* GeMo2N4 (Aem2), (010) surface: ML-r2SCAN surface energy γ 1.53 J m⁻²
* Gd6Th2Mg3Ti3O22 (P-1): ML-HSE06, on the structure from r2SCAN high-frequency dielectric constant 4.35